# A fitted model's guesses for possibly hypothetical materials (not simulated directly)

1. In2 La2 Nb1 Ni2 [R3m]: ML-r2SCAN meta-GGA inverse volume compressibility 75 GPa